Neural-network predictions

Calculations on Al12 Ba3 O16 Sn3 Te8(010) [No. 44] with ML-r2SCAN yield an IP of 5.01 eV.